Approximate values from a learned model for materials that may not exist (not first-principles results).

Formula, Symmetry, Theory, max. piezo charge constant d (shear mode) [pC/N]
Zr3Co9S10O5, Pc, ML-r2SCAN+U and HSE06, 7.1
Ba3SrNi4F16, Cm, ML-r2SCAN, 15.3